These calculated values have been blurred a little, so none is exact.

According to approximate HSE06 + SOC, the conduction band step from In0.0625Al0.9375As0.875P0.125 to GaAs for an In0.0625Al0.9375As0.875P0.125/GaAs heterostructure, coherently strained to (001)-oriented Al0.125Ga0.875As equals about 0.06 eV.
The valence band step from In0.0625Al0.8125Ga0.125P to GaAs0.5625P0.4375 for a GaAs1−xPx (x = 0.4375)/In0.0625Al0.8125Ga0.125P heterostructure, coherently strained to (001)-oriented GaP, according to approximate HSE06 + SOC, is about 1.1 eV.
Approximate DFT-r2SCAN puts the unrelaxed W_sep for crystalline MoC on amorphous HfSiO4 with 2 O/nm² between them (remark: a learned potential made the glass) at 1.8 J m⁻².
Within the approximate DFT-HSE06 approximation, the pair binding energy (energy released on pairing) for neutral pair from neutral constituents for the Mg_Al–Ga_Al pair in α-Al2O3 (R-3c) takes the value -0.1 eV.
For the metastable (0/-) thermodynamic transition level above the valence band edge of the H_i–Mg_Al pair in corundum (Al2O3), approximate DFT-r2SCAN yields 5.56 eV.
For the F_O–F_O pair in HfSiO4 (I41/amd), approximate DFT-r2SCAN gives the ΔE relative to the closest pair (lowest found, q = +2, d = 4.14 Å) as 0.17 eV.
According to approximate DFT-r2SCAN, the unrelaxed W_sep for the interface between W3Os and a-ZrO2 (remark: a learned potential made the glass) equals 3.61 J m⁻².
For AlP0.6875Sb0.3125/AlAs on AlAs(001), we find the approximate HSE06 + SOC conduction band step from AlP0.6875Sb0.3125 to AlAs to be about 0.14 eV.
In this work, the maximum E_saddle among steps that move the dopant for diffusion of the Sc_Ga-Vac_Ga complex in GaSb (F-43m, zinc-blende, -3 charge state) at the approximate DFT-HSE06 level is about 0.26 eV.
If approximate DFT-r2SCAN is used for the Cu(Ga) alloy at 550 K, the resulting Gibbs free energy of grain boundary segregation is about 0.01 eV.
If approximate DFT-r2SCAN is used for interstitial Br at the Si0.75Ge0.25/Si(110) interface (0.6×10¹⁴ per cm²) (remark: another sort of site lies lower; the alloy is an ordered stand-in), the resulting E_seg (relative to bulk Si0.75Ge0.25) is about 0.07 eV.
For cobalt diffusing interstitially in HfO2 (P21/c, monoclinic, neutral, unpaired electrons: 1), we find the approximate DFT-r2SCAN 2D migration barrier in the (1 0 0) plane to be 2.12 eV.
For Si in place of Al or Ga at the interface of Al0.25Ga0.75As on GaAs(001) (0.78×10¹⁴ per cm²), the E_seg (relative to bulk Al0.25Ga0.75As) expected from approximate DFT-r2SCAN is about 0.0 eV.
With the approximate DFT-r2SCAN functional, the migration energy along [0 0 1] for copper diffusing interstitially in TiO2 (P42/mnm, rutile, +2 charge state, unpaired electrons: 1) works out to 0.4 eV.
Method: approximate r²SCAN (VASP, relaxed, spin orbit: False); property: ΔΦBn; structure: In for Si in plane 5 (site 1, with 4 Si as neighbours) at a contact of amorphous Ni0.50Si0.50 on Si, sample 4; value: 0.4 eV.
Note that the approximate DFT-r2SCAN lowest site segregation energy ΔE_seg for the Rh(H) alloy at 750 K is about -0.29 eV.
What does approximate DFT-r2SCAN give for the E_seg (relative to bulk In0.25Ga0.75As) of F as an interstitial at the interface of In0.25Ga0.75As on GaAs(001) (0.78×10¹⁴ per cm²)? -0.01 eV.
